## Ca2O4Ti (space group Pnma), Ir_Ti defect
ML-DFT-HSE06 results
remark: further charges may be stable
charge-state transition level (0/1-) referenced to the VBM: 3.92 eV